Surrogate-model predictions

When a complex of cadmium at the boron position and lithium at the boron position (Cd_{B}–Li_{B}) in h-boron nitride (space group P63/mmc, #194) is calculated with ML-estimated hybrid DFT (HSE06) (remark: shallow levels aren't counted), the double acceptor level (1-/2-) above E_v is 3.15 eV.
We ran ML-predicted hybrid DFT (HSE06) on a complex of aluminum at the carbon position and lithium in an interstitial position (Al_{C}–Li_{i}) in 4H-silicon carbide and found that its pairing energy (energy released on pairing) for Al_{C}[1+] + Li_{i}[1+] → (Al_{C}-Li_{i})[2+] is 0.32 eV.
We ran surrogate hybrid DFT (HSE06) on a complex of selenium at the nitrogen position and yttrium at the aluminum position (Se_{N}–Y_{Al}) in AlN (aluminum nitride) and found that its pairing energy (energy released on pairing) for neutral defects is 0.27 eV.
We ran estimated hybrid DFT (HSE06) on a complex of tantalum at the lanthanum position and the oxygen self-interstitial (Ta_{La}–O_{i}) in hexagonal lanthanum oxide (space group P-3m1, #164) and found that its pairing energy (energy released on pairing) for Ta_{La}[2+] + O_{i}[1+] → (Ta_{La}-O_{i})[3+] is 0.11 eV.
When a complex of calcium at the zirconium position and hydrogen in an interstitial position (Ca_{Zr}–H_{i}) in ordered Hf0.5Zr0.5O2 (space group Pc, #7) (ordered alloy) is calculated with estimated hybrid DFT (HSE06) (remark: shallow levels aren't counted), the transition level (1+/1-) above E_v is 1.02 eV.
We ran estimated hybrid DFT (HSE06) on a complex of silver at the hafnium position and silicon at the hafnium position (Ag_{Hf}–Si_{Hf}) in o-hafnium oxide (space group Pca21, #29) and found that its pairing energy (energy released on pairing) for Ag_{Hf}[3-] + Si_{Hf}[2-] → (Ag_{Hf}-Si_{Hf})[5-] is -0.29 eV.
When Hf on Sn's site next to Si on O's site in alpha-SnO (space group P4/nmm) is calculated with ML-hybrid DFT (HSE06), the pairing energy (energy released on pairing) for Hf_{Sn}[0] + Si_{O}[4+] + h⁺ → (Hf_{Sn}-Si_{O})[5+] is 0.52 eV.
We ran ML-estimated hybrid DFT (HSE06) on a complex of chromium in an interstitial position and fluorine in an interstitial position (Cr_{i}–F_{i}) in Si (silicon) and found that its pairing energy (energy released on pairing) for neutral defects is 1.73 eV.